Surrogate-model predictions

monoclinic ZrO2 (space group P21/c), complex of a W atom occupying a Zr site and Y on the Zr site by ML-HSE06 => binding energy (positive if they attract) (between neutral defects) 3.36 eV
α-Al2O3, complex of the Li_i defect and a single Ca atom replacing Al at nearest-neighbour separation by ML-predicted HSE06 => binding energy of the pair in charge state +1 0.34 eV
bulk 2H-WS2, nearest-neighbour pair of one Te atom in place of a host S atom and the Sr_W substitutional defect by estimated HSE06 => stabilization energy of the pair in Sr_W(-1) + Te_S(0) → Sr_W–Te_S(-1) 0.29 eV
wurtzite GaN (space group P63mc), first-neighbour pair formed by substitutional F on the N site and the Br_N substitutional defect by ML-predicted HSE06 => equilibrium binding energy at the conduction band's bottom 0.9 eV